Estimates for ideal, clean interfaces

When tetragonal Zr2Si(001) deposited on hexagonal Tc(0001) is calculated with ML-predicted r²SCAN+rVV10, the work of separation is 4.3 J/m².
When body-centered tetragonal In(110) deposited on orthorhombic Ag2SiO3(001) is calculated with ML-predicted r²SCAN+rVV10 (remark: this method failed a lab check: work of separation), the work of separation is 1.7 J/m².